Machine-learning estimates, not calculations

monoclinic hafnia, pair made of a Mo-for-Hf substitution and Fe in an interstitial position (Mo_Hf–Fe_i) by ML-predicted hybrid DFT (HSE06) → binding energy E_b (positive if bound) for Mo_Hf^{-3} + Fe_i^{-1} → (Mo_Hf–Fe_i)^{-4} 0.78 eV
tetragonal SrTiO3 (I4/mcm), N on O's site next to Si on Sr's site by surrogate hybrid DFT (HSE06) → binding energy E_b (positive if bound) for N_O^{-1} + Si_Sr^{0} → (N_O–Si_Sr)^{-1} 0.28 eV
h-boron nitride (P63/mmc, No. 194), pair made of a Cl-for-N substitution and a Ti-for-B substitution (ClN–TiB) by ML-predicted hybrid DFT (HSE06) → binding energy E_b (positive if bound) for Cl_N^{+2} + Ti_B^{0} → (Cl_N–Ti_B)^{+2} 1.15 eV
CuAu-I ordered In0.5Ga0.5As (P-4m2, No. 115), pair made of a Cl-for-As substitution and an In monovacancy (ClAs–VIn), modeled as an ordered alloy by surrogate hybrid DFT (HSE06) → binding energy E_b (positive if bound) for Cl_As^{+2} + V_In^{-1} → (Cl_As–V_In)^{+1} 1.62 eV
monoclinic zirconium dioxide (P21/c, No. 14), pair made of a La-for-Zr substitution and a S-for-O substitution (LaZr–SO) by ML-hybrid DFT (HSE06) → binding energy E_b (positive if bound) for La_Zr^{-1} + S_O^{+2} → (La_Zr–S_O)^{+1} 0.84 eV
low quartz (silica), pair made of a Ca-for-Si substitution and a Ge-for-Si substitution (CaSi–GeSi) by ML-hybrid DFT (HSE06) → binding energy E_b (positive if bound) for Ca_Si^{+1} + Ge_Si^{0} → (Ca_Si–Ge_Si)^{+1} 0.39 eV
alpha-aluminum oxide, pair made of an In-for-Al substitution and H in an interstitial position (In_Al–H_i) by ML-estimated hybrid DFT (HSE06) → binding energy E_b (positive if bound) for In_Al^{0} + H_i^{+1} → (In_Al–H_i)^{+1} 0.15 eV
zinc oxide (ZnO), pair made of a S-for-O substitution and a Ti-for-Zn substitution (SO–TiZn) by ML-predicted hybrid DFT (HSE06) → binding energy E_b (positive if bound) for S_O^{0} + Ti_Zn^{+2} → (S_O–Ti_Zn)^{+2} -0.16 eV
gallium nitride (GaN), pair made of C in an interstitial position and K in an interstitial position (C_i–K_i) by ML-hybrid DFT (HSE06) → binding energy E_b (positive if bound) for C_i^{-1} + K_i^{+1} → (C_i–K_i)^{0} 1.09 eV
beta-silicon nitride, pair made of a Sc-for-Si substitution and a Si monovacancy (ScSi–VSi) by estimated hybrid DFT (HSE06) → binding energy E_b (positive if bound) for Sc_Si^{-1} + V_Si^{-4} → (Sc_Si–V_Si)^{-5} -1.27 eV
silicon (Si), pair made of F in an interstitial position and the Si self-interstitial (F_i–Si_i) by estimated hybrid DFT (HSE06) → binding energy E_b (positive if bound) for F_i^{+1} + Si_i^{0} → (F_i–Si_i)^{+1} 1.98 eV
zinc-blende AlAs (F-43m), B on Al's site next to interstitial Na by estimated hybrid DFT (HSE06) → binding energy E_b (positive if bound) for E_F at midgap -0.02 eV
2H-molybdenum disulphide, pair made of a F-for-S substitution and K in an interstitial position (F_S–K_i) by surrogate hybrid DFT (HSE06) → binding energy E_b (positive if bound) for F_S^{-1} + K_i^{+1} → (F_S–K_i)^{0} 0.77 eV
copper(I) oxide (Cu2O) (Pn-3m, No. 224), pair made of a Ca-for-Cu substitution and a Sb-for-Cu substitution (CaCu–SbCu) by estimated hybrid DFT (HSE06) → binding energy E_b (positive if bound) for Ca_Cu^{+1} + Sb_Cu^{+1} → (Ca_Cu–Sb_Cu)^{+2} -0.26 eV
4H-silicon carbide, pair made of a Ti-for-C substitution and the C self-interstitial (Ti_C–C_i) by estimated hybrid DFT (HSE06) → binding energy E_b (positive if bound) for Ti_C^{0} + C_i^{-2} → (Ti_C–C_i)^{-2} 1.26 eV
aluminum nitride (AlN), pair made of an As-for-N substitution and a C-for-N substitution (AsN–CN) by surrogate hybrid DFT (HSE06) → binding energy E_b (positive if bound) for neutral defects 0.74 eV
hexagonal lanthana (P-3m1, No. 164), pair made of a W-for-La substitution and Ni in an interstitial position (W_La–Ni_i) by estimated hybrid DFT (HSE06) → binding energy E_b (positive if bound) for W_La^{+3} + Ni_i^{+1} → (W_La–Ni_i)^{+4} 0.13 eV
gallium arsenide (GaAs), pair made of a Ga monovacancy and Mn in an interstitial position (V_Ga–Mn_i) by ML-estimated hybrid DFT (HSE06) → binding energy E_b (positive if bound) for E_F at the VBM 1.7 eV
gallium antimonide (GaSb), pair made of a Si-for-Sb substitution and a W-for-Ga substitution (SiSb–WGa) by ML-predicted hybrid DFT (HSE06) → binding energy E_b (positive if bound) for Si_Sb^{-1} + W_Ga^{+1} → (Si_Sb–W_Ga)^{0} 0.35 eV
cubic yttria, pair made of K in an interstitial position and Mn in an interstitial position (K_i–Mn_i) by estimated hybrid DFT (HSE06) → binding energy E_b (positive if bound) for K_i^{+1} + Mn_i^{0} → (K_i–Mn_i)^{+1} 0.13 eV
ZnTe (F-43m), F on Te's site next to Na on Zn's site by ML-predicted hybrid DFT (HSE06) → binding energy E_b (positive if bound) for neutral defects 3.07 eV
tungstenite (tungsten disulfide) (P63/mmc, No. 194), pair made of an Al-for-W substitution and a N-for-S substitution (AlW–NS) by ML-predicted hybrid DFT (HSE06) → binding energy E_b (positive if bound) for Al_W^{-1} + N_S^{-1} → (Al_W–N_S)^{-2} -0.24 eV
β-gallium(III) oxide, pair made of the Ga self-interstitial and Li in an interstitial position (Ga_i–Li_i) by ML-hybrid DFT (HSE06) → binding energy E_b (positive if bound) for E_F at the CBM -0.02 eV
cubic diamond (carbon), pair made of a substitutional Ga atom and the C self-interstitial (Ga_C–C_i) by surrogate hybrid DFT (HSE06) → binding energy E_b (positive if bound) for Ga_C^{-1} + C_i^{+1} → (Ga_C–C_i)^{0} 2.84 eV
alpha-quartz GeO2 (P3121), Be on Ge's site next to S on O's site by ML-estimated hybrid DFT (HSE06) → binding energy E_b (positive if bound) for neutral defects 3.01 eV
anatase (titanium dioxide), pair made of a Mo-for-Ti substitution and Be in an interstitial position (Mo_Ti–Be_i) by surrogate hybrid DFT (HSE06) → binding energy E_b (positive if bound) for neutral defects 0.06 eV
ordered Hf0.5Zr0.5O2 (Pc, No. 7), pair made of a Cu-for-Hf substitution and Na in an interstitial position (Cu_Hf–Na_i), modeled as an ordered alloy by estimated hybrid DFT (HSE06) → binding energy E_b (positive if bound) for Cu_Hf^{-3} + Na_i^{+1} → (Cu_Hf–Na_i)^{-2} 1.48 eV
diamond-cubic Ge (Fd-3m), N on Ge's site next to interstitial Na by ML-estimated hybrid DFT (HSE06) → binding energy E_b (positive if bound) for N_Ge^{-1} + Na_i^{+1} → (N_Ge–Na_i)^{0} 0.91 eV